## ordered SrSe₀.₇₅S₀.₂₅ (Pm3̄m)
ML-G0W0 with spin-orbit coupling results
predicted bandgap: 3.97 eV

## BaMn2GeO6 (I41/a)
ML-GW (G₀W₀@r²SCAN) results
predicted bandgap: 2.71 eV

## Li2GaTe3O12 (R-3m)
ML-HSE06 results
predicted bandgap: 0.00 eV

## SrCa₄Ta₂Nb₂NiO₁₆ (P2₁/m)
ML-HSE06 results
predicted bandgap: 4.20 eV

## BaAgSe₂ (P4/nmm)
ML-HSE06 results
predicted bandgap: 0.00 eV

## BaAg2NiV2O8 (P-3)
ML-HSE06 results
predicted bandgap: 4.09 eV

## CoNb₃S₆ (P6₃22)
ML-HSE06 results
predicted bandgap: 0.00 eV

## AgCuZnSiSe₄ (Pc)
ML-HSE06+D3 results
predicted bandgap: 1.99 eV

## CaZrTeO6 (P-31c)
ML-HSE06 results
predicted bandgap: 4.80 eV

## Li₂TiI₆ (P4₂/mnm)
ML-HSEsol results
predicted bandgap: 1.47 eV

## BaY₂Fe₃O₉ (P3̄)
ML-HSE06 results
predicted bandgap: 0.09 eV

## K₃ZrF₇ (Cm)
ML-HSE06 results
predicted bandgap: 8.42 eV

## Ba24ZnCd7Te32 (I213)
ML-HSEsol results
predicted bandgap: 2.16 eV

## Sr₃Cu₂F₁₂ (Ia3̄d)
ML-HSE06 results
predicted bandgap: 3.83 eV

## CaMg₃Rh₈Se₁₆ (P1̄)
ML-GW (G₀W₀@r²SCAN) results
predicted bandgap: 0.91 eV

## RbLa(NH₂)₄ (Cc)
ML-HSE06 results
predicted bandgap: 4.04 eV